C6H18MnN4Se3Sn (P-1, triclinic), (1-11) face, from the bulk band edges / ML-r²SCAN+rVV10 / E_vac − E_VBM: 4.43 eV
Mg6ZnAl2 (P-62m), (10-12) surface / ML-r²SCAN+rVV10 / workfunction: 3.79 eV
TmMn8Fe4 (I-4m2, tetragonal), (001) face / ML-r2SCAN / surface energy σ: 1.95 J m⁻²
AlGaN2 (0001)/Rh2Sb interface / ML-r2SCAN / interfacial energy γ: 1.75 J m⁻²
Fr2Zn3S4 (Ibam, orthorhombic) / ML-r2SCAN / effective hole mass: 1.89 mₑ
Hf3Ge2 on Si(111) / ML-r²SCAN with HSE06 band edges (remark: this method failed a lab check) / n-type Schottky barrier height: 0.37 eV
ordered YPd2In0.5Al0.5 (P-3m1, trigonal) / ML-r2SCAN / bulk resistivity at room temperature: 17.8 μΩ cm
a-Sn0.8B0.2O1.38N0.35/single-layer WS2 interface / ML-r²SCAN with hybrid band edges (remark: a learned potential made the glass; this method failed a lab check) / electron barrier height: -0.32 eV
CrBrSe3 (R-3, rhombohedral) / ML-r²SCAN+rVV10 (remark: without LO-TO splitting) / highest-frequency Γ mode without LO–TO splitting: 293 cm^-1
a-(SiO2)0.55(TiO2)0.45 / ML-r²SCAN with HSE06's shift (remark: a learned potential made the glass; this method failed a lab check) / estimated E_g (Tauc): 4.59 eV
LaCuAsP (Imm2), (100) surface / ML-RPBE / RPBE-calculated nitrogen adsorption energy ΔE_N*: 0.34 eV
C16H21NO2 (Pbam, orthorhombic) / ML-r2SCAN / optical dielectric constant calculated with r2SCAN: 2.66
Ti2ReGa5 (P4/mmm, tetragonal), (201) face / ML-RPBE / RPBE-calculated hydrogen adsorption energy ΔE_H*: -0.45 eV
ordered Mg0.25Cd0.25Zn0.5Te (I-42m, tetragonal) / ML-HSE06 / high-frequency dielectric constant: 6.67
Sr3Nb2O8 (C2/c, monoclinic), for T = 300 K / ML-r2SCAN / lattice contribution to thermal conductivity in the isotopically pure limit: 3.09 W/(m·K)
Rb3Rh2H9 (P4/m, tetragonal) / ML-r2SCAN / electron effective mass: 1.07 mₑ
ZnHg3S4 (R3m), Zn migration by the vacancy mechanism, charge: 2, path: the easiest / ML-r²SCAN on a learned potential's paths / diffusion energy barrier: 1.11 eV
C10H32CuCl2O14P4 (P-1, triclinic) / ML-HSE06 / estimated bandgap: 4.04 eV
AlGaN2 (0001)/ErZn12 interface / ML-r2SCAN / interfacial energy γ: 1.19 J m⁻²
La3Al10Ge2C4 (P-3m1, trigonal), (20-21) face / ML-r2SCAN / workfunction: 3.50 eV
Rb3Au2Br (I4/mmm) / ML-r²SCAN+rVV10 / shear modulus G: 6.8 GPa
film of Fm-3m Li3Sb (100) on Fm-3m NaCl (100) / ML-r²SCAN+rVV10 with HSE06 band edges / VBM of Li3Sb relative to NaCl: 5.64 eV
NiIn3O6 (Ibca, orthorhombic), (101) face, from the bulk band edges / ML-HSE06 / E_vac − E_VBM: 6.77 eV
a-(Ta2O5)0.258(MgO)0.377(SiO2)0.365 / ML-HSE06 (remark: a learned potential made the glass) / estimated bandgap energy with band tails included: 5.01 eV